Rough figures, taken from calculations and perturbed at random.

For Ge migration by the vacancy mechanism in Al (Fm-3m, fcc, on Al's site, paired with a vacancy of Al), we find the approximate r²SCAN impurity-vacancy binding energy (positive for attraction) to be about 0.2 eV.
With exchange and correlation described by approximate r²SCAN, the impurity-vacancy binding energy (positive for attraction) for diffusion of the In$_\text{W}$-V$_\text{W}$ complex in W is about 0.81 eV.
Note that the approximate r²SCAN impurity-vacancy binding energy (positive for attraction) for diffusion of the Si$_\text{Ru}$-V$_\text{Ru}$ complex in Ru is 0.33 eV.
Approximate r²SCAN predicts the impurity-vacancy binding energy (positive for attraction) for Mg migration by the vacancy mechanism in Ti (P63/mmc, hcp, on Ti's site, paired with a vacancy of Ti) to be about 0.1 eV.
Applied to diffusion of the Mn$_\text{Ru}$-V$_\text{Ru}$ complex in Ru, approximate r²SCAN gives the impurity-vacancy binding energy (positive for attraction) as 0.0 eV.
Density functional theory with approximate r²SCAN puts the impurity-vacancy binding energy (positive for attraction) for Pd migration by the vacancy mechanism in W (Im-3m, bcc, on W's site, paired with a vacancy of W) at about 0.68 eV.
At the approximate r²SCAN level, the impurity-vacancy binding energy (positive for attraction) for Ag migration by the vacancy mechanism in Au (Fm-3m, fcc, on Au's site, paired with a vacancy of Au) is 0.02 eV.
For diffusion of the Sn$_\text{Ta}$-V$_\text{Ta}$ complex in Ta (Im$\bar{3}$m, bcc), approximate r²SCAN gives the impurity-vacancy binding energy (positive for attraction) as 0.4 eV.
For diffusion of the Pd$_\text{Cu}$-V$_\text{Cu}$ complex in Cu, we find the approximate r²SCAN impurity-vacancy binding energy (positive for attraction) to be about 0.05 eV.
Result for diffusion of the Cr$_\text{Ir}$-V$_\text{Ir}$ complex in Ir, approximate r²SCAN level, impurity-vacancy binding energy (positive for attraction): about -0.19 eV.
Note on diffusion of the Zn$_\text{Nb}$-V$_\text{Nb}$ complex in Nb: impurity-vacancy binding energy (positive for attraction) with approximate r²SCAN is about 0.33 eV.
Question: For diffusion of the Mn$_\text{Ir}$-V$_\text{Ir}$ complex in Ir, what is the impurity-vacancy binding energy (positive for attraction) in approximate r²SCAN? Answer: -0.12 eV.
Approximate r²SCAN impurity-vacancy binding energy (positive for attraction) for diffusion of the Co$_\text{W}$-V$_\text{W}$ complex in W: about 0.12 eV.
Entry for diffusion of the Sn$_\text{Al}$-V$_\text{Al}$ complex in Al: approximate r²SCAN impurity-vacancy binding energy (positive for attraction) = about 0.3 eV.
This section concerns diffusion of the Ag$_\text{Mo}$-V$_\text{Mo}$ complex in Mo, whose impurity-vacancy binding energy (positive for attraction) in approximate r²SCAN is 0.54 eV.
This section concerns diffusion of the Co$_\text{Ni}$-V$_\text{Ni}$ complex in Ni, whose impurity-vacancy binding energy (positive for attraction) in approximate r²SCAN is 0.05 eV.
If you need the impurity-vacancy binding energy (positive for attraction) for diffusion of the Ta$_\text{Ru}$-V$_\text{Ru}$ complex in Ru, approximate r²SCAN gives 0.1 eV.
The approximate r²SCAN data give the impurity-vacancy binding energy (positive for attraction) for diffusion of the W$_\text{Rh}$-V$_\text{Rh}$ complex in Rh as -0.03 eV.
